At the ML-r²SCAN level, Hf3Ti3CoTe2 (P-62m) shows a ΔHf of -0.51 eV atom⁻¹.